Estimates, from a fitted model

# ML-estimated high-frequency dielectric constant; ML-estimated forbidden gap [electronvolts]; ML-estimated formation enthalpy [eV per atom]; ML-estimated maximum zone-centre phonon frequency [cm⁻¹]
ZrTlV₂BiO₁₀ | 5.0 2.3 -2.25 918
Ho3Ag4Ru2F21 | 2.63 2.7 -2.72 618
As₄O₇ | 3.51 4.3 -1.37 906
TlBi₃Cl₁₀ | 4.60 3.1 -1.04 285
Cs0.9Tl0.1Pt2Se3 | 8.0 1.3 -0.63 243
Sr₂LuNbSe₆ | 8.3 1.1 -1.69 257
CuAlF₅ | 2.04 4.5 -3.02 726